Machine-learning estimates, not calculations

formula, space group, case, theory, result
monoclinic ZrO2, P21/c, lutetium in place of one zirconium atom paired with an O_Zr substitution, ML-HSE06, neutral binding energy 1.61 eV
α-Al2O3, -, Fe_Al-Cu_i complex, estimated HSE06, binding energy (attraction positive) for Fe_Al(-2) + Cu_i(+1) → Fe_Al–Cu_i(-1) 2 eV
diamond cubic Si, -, Au on Si's site next to Ti on Si's site, ML-estimated HSE06, binding energy associated with Au_Si(-1) + Ti_Si(0) → Au_Si–Ti_Si(-1) 0.71 eV
"Hf0.5Zr0.5O2 in hafnia's polar orthorhombic form, with Hf and Zr in alternate (001) planes", -, C_Hf-Na_Zr pair, surrogate HSE06, binding energy (positive if they attract) (C_Hf(+1) + Na_Zr(0) → C_Hf–Na_Zr(+1)) 1.63 eV
wurtzite GaN, -, first-neighbour pair formed by F substituting for N and the C-on-N substitution, surrogate HSE06, binding energy for E_F pinned at mid-gap 1.12 eV
HfSiO4, I41/amd, C_O-Mg_Si complex, ML-HSE06, "energy lowering upon pairing, C_O(-2) + Mg_Si(-2) → C_O–Mg_Si(-4) -2.11 eV"
wurtzite AlN, -, Ca on Al's site next to Sc on Al's site, ML-estimated HSE06, complex binding energy for total charge +1 0.06 eV
HfO2, Pca21, nearest-neighbour pair of substitutional B on the Hf site and an extra O atom between lattice sites, surrogate HSE06, charge-conserving binding energy for B_Hf(0) + O_i(+2) → B_Hf–O_i(+2) 1.7 eV
diamond-cubic Ge, Fd-3m, P on Ge's site next to Zn on Ge's site, ML-HSE06, complex binding energy for total charge -1 0.9 eV
3C-SiC, -, substitutional Be on the C site adjacent to one O atom in place of a host C atom, ML-estimated HSE06, equilibrium binding energy at the valence band's top 0.38 eV
β-Si3N4, -, Ta occupying one Si site and one O atom in an interstitial position side by side, ML-predicted HSE06, binding energy with the Fermi level at mid-gap 2.44 eV
bixbyite In2O3, -, Ca_In-N_O complex, estimated HSE06, binding energy for E_F pinned at the host's own trapped hole's level 1.95 eV